monoclinic BaV₆O₈ (P2/c, No. 13) by ML-r²SCAN+rVV10 -> estimated bandgap energy 0.04 eV
monoclinic NaZr₂TlGa₂Te₆ (P2₁, No. 4) by ML-r²SCAN+rVV10 -> estimated bandgap energy 0.30 eV